formula  symmetry  case  method  defect formation energy [eV]
Pd2RhSe4  P-1  neutral vacant palladium site (Va_Pd), in the palladium-rich limit  ML-DFT (r2SCAN)  1.3